Rough figures, taken from calculations and perturbed at random

We ran approximate HSE06 on Cl on Se's site next to Mo on W's site in 2H-WSe2 [P63/mmc] and found that its pair binding energy (Cl_Se(0) + Mo_W(0) → Cl_Se–Mo_W(0)) is 0.53 eV.
We ran approximate hybrid DFT (HSE06) on a vanadium-for-silicon substitution adjacent to a germanium-for-silicon substitution in 4H-silicon carbide and found that its binding energy Eb (Ge_Si (q = 0) + vanadium_Si (q = 0) → (Ge_Si–vanadium_Si) (q = 0), positive if bound) is -0.24 eV.
We ran approximate HSE06 on the +3 state of Cr interstitial in CaF2 [Fm-3m] (fluorite-type, unpaired electrons: 3) and found that its migration energy (in all three dimensions) is 1.45 eV.
When Zr in interstitial configuration in the +1 charge state in zinc-blende ZnSe (unpaired electrons: 3) is calculated with approximate r2SCAN (remark: The search reached its limit of time before it had tried every likely hop, so a lower path is likelier than usual; If the spin changes on the way, to 1 unpaired electrons, the barrier in r2SCAN could be as low as 0.78 eV), the migration barrier (in all three dimensions) is 1.48 eV.
We ran approximate HSE06 on Al replacing a Zr atom next to a Mg_Zr substitution in monoclinic ZrO2 and found that its equilibrium binding energy at mid-gap is -0.09 eV.
We ran approximate HSE06 on interstitially diffusing B in the -1 charge state in AlN [P63mc] (wurtzite, unpaired electrons: 2) (remark: If the spin changes on the way, to 0 unpaired electrons, the barrier in r2SCAN could be as low as 0.70 eV; In HSE06 the form with 0 unpaired electrons is 0.08 eV lower, and its own barrier is 0.64 eV) and found that its activation energy for migration (within the (0 0 1) plane) is 1.93 eV.
We ran approximate HSE06 on Nb at a Hf site paired with S at an O site in monoclinic HfO2 [P21/c] (remark: a level of Nb_Hf–S_O may be missing) and found that its stabilization energy of the pair in Nb_Hf(0) + S_O(0) → Nb_Hf–S_O(0) is 0.44 eV.
When diffusing Mo interstitials in charge state 0 in AlAs (zinc-blende) is calculated with approximate r2SCAN (remark: At the highest saddle the closed shell isn't the lowest electronic state; If the spin changes on the way, to 4 unpaired electrons, the barrier in r2SCAN could be as low as 2.25 eV; If the spin changes on the way, to 4 unpaired electrons, the barrier in HSE06 could be as low as 2.22 eV; If the spin changes on the way, to 2 unpaired electrons, the barrier in r2SCAN in the smaller cell could be as low as 2.72 eV), the kinetic barrier to long-range diffusion (in all three dimensions) is 3.52 eV.
We ran approximate HSE06 on the La_Hf-Si_Hf complex in HfZrO4 [Pc] (an ordered alloy) (remark: some electrons of La_Hf–Si_Hf(-3) may be the host's own; some electrons of Si_Hf(-2) may be the host's own) and found that its stabilization energy of the pair in La_Hf(-1) + Si_Hf(-2) → La_Hf–Si_Hf(-3) is 0.1 eV.
We ran approximate HSE06 on the first-neighbour pair formed by the F-on-O substitution and Al at a site normally held by Si in hafnon (HfSiO4) and found that its E_C − ε(+1/0) is 7.02 eV.
When Fe on Ga's site next to interstitial Ga in wurtzite GaN [P63mc] is calculated with approximate HSE06 (remark: Fe_Ga–Ga_i(+3) has rearranged away from the named sites; Fe_Ga–Ga_i(+2) has rearranged away from the named sites), the CBM-referenced depth of ε(+3/+2) is 3.02 eV.
When Ga occupying one Zn site in the first coordination shell of a vacancy left by a missing Zn atom in wurtzite ZnO is calculated with approximate HSE06, the transition level below conduction band (+1/0) is 1.74 eV.